Values estimated by a neural network for possibly hypothetical materials:

## amorphous Si55Al38Ti7 oxide
ML-r2SCAN+rVV10 results
remark: a learned potential made the glass
Young modulus: 83 GPa

## amorphous B95Hf5 oxide
ML-r2SCAN+rVV10 results
remark: a learned potential made the glass
Young modulus: 36 GPa

## amorphous B58Si17Se25
ML-r2SCAN+rVV10 results
remark: a learned potential made the glass
Young modulus: 96 GPa

## amorphous zirconium zinc magnesium oxide (Zn/(Zr+Zn+Mg) = 0.23, Mg/(Zr+Zn+Mg) = 0.11)
ML-r2SCAN+rVV10 results
remark: a learned potential made the glass
Young modulus: 130 GPa